# Properties predicted by machine learning for known or invented materials

ML-r2SCAN shifted to the HSE06 gap run on potassium lithium zirconium oxide (K2Li2ZrO4) (C2/m, No. 12) finished: n at 589 nm = 1.8
ML-r²SCAN run on intermetallic Ta3Ni18PdPt2 (Pmma, No. 51) finished: imaginary part of the interband dielectric function at 3 eV = 18
ML-r2SCAN+rVV10 run on barium magnesium sulfide (Ba2MgS) (R3m, No. 160) finished: absorption cross section per particle volume (C_abs/V) for a small sphere immersed in water, 700 to 1350 nm = 13 μm²/μm³
ML-r2SCAN+U run on Mg3(BO3)2 (Pnnm), at 300 K finished: frequency at 90% cumulative lattice thermal conductivity = 274 cm^-1
ML-r²SCAN run on Pd5Au2Zn2 (C2/m) finished: ρ × λ (best axis) = 11 ×10⁻¹⁶ Ω m²
ML-r2SCAN+rVV10 run on sodium lanthanum bismuth sulfide (Na3La2BiS6) (C2/m, No. 12) finished: energy separation between the two highest valence bands = 0.31 eV
ML-r2SCAN with HSE06 band edges run on copper zinc silicon sulfide (I-42m, No. 121), Nb-for-Si substitution (remark: further charges may be stable) finished: (−/0) charge transition level below the CBM = 0.7 eV
ML-r2SCAN+rVV10 shifted to the HSE06 gap run on cobalt manganese oxide (CoMn2O5) (P-1, No. 2) finished: Δn(589 nm) = 0.3
ML-r2SCAN+rVV10 run on BaCaCO6 (P-1, No. 2) finished: Poisson's ratio (μ) = 0.33
ML-r2SCAN+rVV10 run on intermetallic Ba2AgZn3Bi4 (P-4m2, No. 115) finished: unscreened intraband plasma energy = 4.3 eV
ML-r²SCAN run on Ca8Ga12Fe3Ir3 (C2/m) finished: volume = 20 Å^3/atom
ML-r²SCAN run on intermetallic InRu2Ag8Co (I4/mmm, No. 139) finished: magnetization M = 0.00 μB per atom